Estimated by a model fitted to DFT

* wurtzite AlN, extra Cl atom between lattice sites in the first coordination shell of the Si_Al substitutional defect: ML-HSE06 (remark: shallow levels aren't counted) thermodynamic +2/+1 level above the valence band 2.42 eV
* α-quartz SiO2, Cu_i defect paired with As on the O sublattice at nearest-neighbour distance: ML-HSE06 (remark: shallow levels aren't counted) thermodynamic charge transition level (+2/+1) from the valence band 1.3 eV